| Formula | Space group | Theory | Remark | Result |
|---|---|---|---|---|
| Hf3Sc6In5N8 | P63/mmc | ML-GGA-PBEsol | - | electrical resistivity at 300 K 27.3 μΩ-cm |
| a-Ta2O5-MgO-TiO2 (27.7 mol% MgO and 18.5 mol% TiO2, balance Ta2O5) | - | ML-r2SCAN meta-GGA | a learned potential made the glass | static dielectric constant 18.6 |
| Fm-3m potassium telluride (111)/Fm-3m rubidium hydride (100) interface, lattice match 2 | - | ML-r2SCAN+rVV10 with HSE06 band edges | - | barrier height for holes going from K2Te to RbH 0.44 eV |
| 1L bismuth oxybromide/vanadium disulfide | - | ML-r2SCAN+rVV10 | - | work of adhesion W_adh for rigid separation 0.25 J m-2 |